Learned estimates of DFT results for materials that may not exist (not first-principles results).

formula & space group & case & method & remark & result \\
\hline
a-Si19.1Ta11.3Al3.8O53.3N12.5 & - & - & ML-r2SCAN meta-GGA & a learned potential made the glass & predicted band gap including tail states 2.76 eV \\
amorphous SiO2/HfO2 with an oxide layer of Tm, at 10.9×10¹⁴ cations/cm² & - & - & ML-r2SCAN meta-GGA & a learned potential made the glass; this method failed a lab check; the HfO2 is largely crystalline & shift in threshold voltage -0.244 V \\
NaPrBr4 & P-1 & - & ML-r²SCAN+rVV10 & 4f levels left out & predicted band-gap energy 3.89 eV \\
BaZnF4(010) on top of CuInO2(01-12) & - & - & ML-r²SCAN+rVV10 with HSE06 band edges & - & valence band offset of BaZnF4 with respect to CuInO2 -4.17 eV \\
amorphous gallium-tellurium-selenium (41 at.% Ga, 48 at.% Te and 11 at.% Se) & - & - & ML-r²SCAN+rVV10 & a learned potential made the glass & dens. 5.26 g/cm³ \\
SrMgZnF6 & P-31c & O replacing F & ML-r²SCAN with HSE06 band edges & further charges may be stable & (+/0) charge transition level above the VBM 1.23 eV \\
Bi7Ti4TaO21 & C2 & Ti antisite on the Bi site, under the most favorable growth conditions for the defect & ML-r²SCAN with HSE06 band edges & further charges may be stable & defect formation energy E^f for a mid-gap Fermi level 0.97 eV \\
GaGeSe & R-3m & - & ML-TASK & - & predicted band-gap energy 1.26 eV \\
YRhIn & P-62m & - & ML-r2SCAN meta-GGA & - & plasma frequency 3.35 eV \\
CdIn2Po4 & I-4 & - & ML-r²SCAN+rVV10 & - & modulus of rigidity 12.8 GPa \\
a-Si-Ge-Mg-O (cation ratio Si:Ge:Mg = 58:22:20) & - & - & ML-r2SCAN meta-GGA & a learned potential made the glass & static dielectric constant 5.52 \\
Ti7C6N & Immm & - & ML-r2SCAN meta-GGA & - & electrical resistivity at 300 K 15.4 μΩ·cm \\
Ta8MoPd2In & Cccm & (0 1 0) slab & ML-r2SCAN meta-GGA & - & specific surface energy 2.15 J/m2 \\
Y2TeSe2 & Immm & - & ML-r2SCAN meta-GGA & - & formation energy per atom -2.01 eV per atom \\
SnPSe & P-1 & - & ML-DD-r²SCANH with spin-orbit coupling & - & predicted band-gap energy 0.93 eV \\
ZrTi4Sn3O16 & Pc & - & ML-r2SCAN meta-GGA & - & modulus of rigidity 87 GPa \\